| Compound | Space group | Method | n_max − n_min |
|---|---|---|---|
| orthorhombic LiTcO₄ | #18 | ML-r²SCAN and HSE06 | 0.027 |
| BaZr(BO3)2 | R-3 | ML-DFT (r2SCAN) | 0.127 |
| orthorhombic Sc₂GaSbO₇ | #74 | ML-HSE06, on the structure from r²SCAN, of the electrons alone, at long wavelengths | 0.031 |
| monoclinic Zn₂SnO₄(TeO₃) | #4 | ML-hybrid DFT (HSE06) | 0.046 |
| hexagonal La₃AuSnS₇ | #173 | ML-hybrid DFT (HSE06) | 0.031 |
| Li2SnTeO6 | Pnn2 | ML-hybrid DFT (HSE06) | 0.063 |
| monoclinic Gd₂W₄O₁₅ | #14 | ML-r²SCAN and HSE06 | 0.037 |
| LiNiO3 | C2/m | ML-hybrid DFT (HSE06) | 1.053 |